Estimated by a model fitted to DFT

Cu(111) bonded to antifluorite-type Li2O(110) by ML-predicted r2SCAN+rVV10 (remark: this method failed a lab check: a work of adhesion's change between two substrates) => W_sep 1.19 J/m²
rhombohedral SrUO4(01-12) covered by cubic CoAl(110) by ML-predicted r2SCAN+rVV10 (remark: this method failed a lab check: work of separation) => W_sep 1.45 J/m²
P6/mmm YGa2(0001) on Fm-3m Pd(100) by ML-predicted r2SCAN+rVV10 => W_sep 4.07 J/m²
Fm-3m Ir(100) on Pm-3m Na3OCl(110) by ML-predicted r2SCAN+rVV10 (remark: this method failed a lab check: work of separation) => W_sep 0.76 J/m²
α-B6O(01-12) covered by rhombohedral LaAlO3(01-12) by ML-predicted r2SCAN+rVV10 => W_sep 2.64 J/m²
tetragonal MoO2(100) covered by hexagonal La10Si8O3(10-10) by ML-predicted r2SCAN+rVV10 => W_sep 1.84 J/m²
Y(0001) bonded to ζ-Fe2N-type V2C(110) by ML-predicted r2SCAN+rVV10 (remark: this method has passed no lab check, and failed one on pairs that react) => W_sep 3.2 J/m²
Im-3m Li(110) on P4/mmm MnIr(112) by ML-predicted r2SCAN+rVV10 => W_sep 2.71 J/m²